Estimated by a model fitted to DFT

When a Ta2GaC (0001) [P63/mmc]/CuAlTe2 (103) [I-42d] junction is calculated with ML-predicted r2SCAN+rVV10 (remark: this method failed a lab check: work of separation), the work of separation is 2.56 J/m².
We ran ML-predicted r2SCAN+rVV10 on a Na (111) [Im-3m]/6H SiC (10-10) junction (remark: this method failed a lab check: work of separation) and found that its work of separation is 1.94 J/m².